Surrogate-model predictions

bixbyite In2O3, empty O lattice site with Cr at an interstitial site as its nearest neighbour by estimated HSE06 => energy gain upon v_O(+1) + Cr_i(0) + e⁻ → v_O–Cr_i(0) 0.94 eV
α-quartz SiO2, interstitial Cu atom next to F on the O sublattice by ML-predicted HSE06 (remark: shallow levels aren't counted) => ε(+2/0) above the valence band maximum 3.35 eV
zinc-blende GaP (F-43m), complex of an Al atom occupying a Ga site and a K_Ga substitution by surrogate HSE06 => binding energy of the complex formed via Al_Ga(0) + K_Ga(0) → Al_Ga–K_Ga(0) 0.24 eV
wurtzite BeO, interstitial vanadium diffusion, q=+1 by ML-predicted r2SCAN => migration barrier 1.74 eV
sinoite (Si2N2O), nearest-neighbor pair of an extra, interstitial N atom and Sc substituting for Si by ML-HSE06 (remark: shallow levels aren't counted) => thermodynamic -1/-2 level above the valence band 3.8 eV
monoclinic HfO2 (P21/c), Te_O-N_i pair by ML-predicted HSE06 => binding energy (positive if they attract) (between neutral defects) 0.65 eV
4H-SiC, Zn on Si's site next to interstitial H by ML-HSE06 (remark: shallow levels aren't counted) => 0/-1 level relative to the VBM 0.41 eV
β-Si3N4 (P63/m), Sn on the Si sublattice immediately neighbouring Zr substituting for Si by estimated HSE06 => binding energy in the neutral charge state -0.09 eV
silicon, Cu_i-O_i complex by ML-HSE06 => stabilization energy of the pair in Cu_i(+1) + O_i(0) → Cu_i–O_i(+1) 0.28 eV
rock-salt MgO, mobile interstitial Nb, q = 0 by estimated r2SCAN => migration barrier 0.86 eV
zinc-blende InP (F-43m), Al_In-S_P pair by estimated HSE06 => binding energy (positive if they attract) (Fermi level at the valence band's top) -0.06 eV
bulk 2H-MoS2, extra C atom between lattice sites and the Ba-on-Mo substitution side by side by ML-HSE06 => complex binding energy for total charge +1 1.8 eV
diamond, first-neighbour pair formed by interstitial Cu and Sn occupying one C site by ML-estimated HSE06 => binding energy of the 0 complex 0.05 eV
wurtzite AlN, As substituting for N next to Fe substituting for Al by ML-estimated HSE06 (remark: shallow levels aren't counted) => ε(+2/+1) referenced to the valence band edge 0.68 eV
LaAlO3, diffusing S interstitials with charge 0, rhombohedral by ML-r2SCAN => migration barrier 1.18 eV
rutile SnO2, nearest-neighbor pair of a cobalt interstitial and manganese on the tin site by ML-estimated HSE06 => reaction energy gain for Mn_Sn(+1) + Co_i(+2) → Mn_Sn–Co_i(+3) -0.01 eV